amorphous Zn95Co5 oxynitride with 60% N by ML-r2SCAN+rVV10 (remark: a learned potential made the glass) -> formation energy per atom (E<sub>form</sub>) -0.6 eV/atom
amorphous (In<sub>2</sub>O<sub>3</sub>)<sub>0.364</sub>(Ga<sub>2</sub>O<sub>3</sub>)<sub>0.331</sub>(GeO<sub>2</sub>)<sub>0.305</sub> by ML-r2SCAN+rVV10 (remark: a learned potential made the glass) -> formation energy per atom (E<sub>form</sub>) -1.9 eV/atom
amorphous Ba<sub>39</sub>C<sub>61</sub> (at.%, mass density 2.710 g cm⁻³) by ML-r2SCAN+rVV10 (remark: a learned potential made the glass) -> formation energy per atom (E<sub>form</sub>) -0.2 eV/atom
amorphous (SiO<sub>2</sub>)<sub>0.824</sub>(Na<sub>2</sub>O)<sub>0.1</sub>(B<sub>2</sub>O<sub>3</sub>)<sub>0.076</sub> by ML-r2SCAN+rVV10 (remark: a learned potential made the glass) -> formation energy per atom (E<sub>form</sub>) -2.8 eV/atom
amorphous Ni<sub>69</sub>N<sub>31</sub> (at.%) by ML-r2SCAN (remark: a learned potential made the glass) -> formation energy per atom (E<sub>form</sub>) 0.2 eV/atom
amorphous Co58C42 oxide by ML-r2SCAN+rVV10 (remark: a learned potential made the glass) -> formation energy per atom (E<sub>form</sub>) -1.9 eV/atom
amorphous Ni65C35 at 1.830 g/cm³ by ML-r2SCAN+rVV10 (remark: a learned potential made the glass) -> formation energy per atom (E<sub>form</sub>) 0.4 eV/atom
amorphous (HfO<sub>2</sub>)<sub>0.78</sub>(Nb<sub>2</sub>O<sub>5</sub>)<sub>0.22</sub> by ML-r2SCAN+rVV10 (remark: a learned potential made the glass) -> formation energy per atom (E<sub>form</sub>) -3.4 eV/atom
amorphous (Ta<sub>2</sub>O<sub>5</sub>)<sub>0.29</sub>(HfO<sub>2</sub>)<sub>0.271</sub>(GeO<sub>2</sub>)<sub>0.219</sub>(SiO<sub>2</sub>)<sub>0.219</sub> by ML-r2SCAN+rVV10 (remark: a learned potential made the glass) -> formation energy per atom (E<sub>form</sub>) -2.9 eV/atom
amorphous (SnO<sub>2</sub>)<sub>0.49</sub>(ZnO)<sub>0.31</sub>(MgO)<sub>0.2</sub> by ML-r2SCAN+rVV10 (remark: a learned potential made the glass) -> formation energy per atom (E<sub>form</sub>) -1.9 eV/atom
amorphous Al<sub>22</sub>C<sub>61</sub>N<sub>17</sub> (at.%, mass density 3.011 g cm⁻³) by ML-r2SCAN+rVV10 (remark: a learned potential made the glass) -> formation energy per atom (E<sub>form</sub>) 0.0 eV/atom
amorphous Si<sub>0.66</sub>Y<sub>0.34</sub>O<sub>0.934</sub>N<sub>0.597</sub> by ML-r2SCAN+rVV10 (remark: a learned potential made the glass) -> formation energy per atom (E<sub>form</sub>) -2.5 eV/atom
amorphous H26C43B17N14 at 2.820 g/cm³ by ML-r2SCAN+rVV10 (remark: a learned potential made the glass) -> formation energy per atom (E<sub>form</sub>) 0.1 eV/atom
amorphous Ta<sub>43</sub>Si<sub>4</sub>Te<sub>53</sub> (at.%) by ML-r2SCAN+rVV10 (remark: a learned potential made the glass) -> formation energy per atom (E<sub>form</sub>) -0.2 eV/atom
W<sub>66</sub>Hf<sub>5</sub>B<sub>29</sub> glass (at.%) by ML-r2SCAN (remark: a learned potential made the glass) -> formation energy per atom (E<sub>form</sub>) 0.1 eV/atom
Cu<sub>49</sub>Nb<sub>21</sub>Au<sub>16</sub>Si<sub>14</sub> glass (at.%) by ML-r2SCAN (remark: a learned potential made the glass) -> formation energy per atom (E<sub>form</sub>) -0.1 eV/atom